{"compound": "Ni2AgB", "space_group": "R3m", "method": "ML-DFT-r2SCAN", "plasma frequency ωp [eV]": 5.30}
{"compound": "amorphous Al44Sb42Sc14 oxide", "method": "ML-DFT-r2SCAN", "remark": "a learned potential made the glass", "formation energy [eV/atom]": -2.58}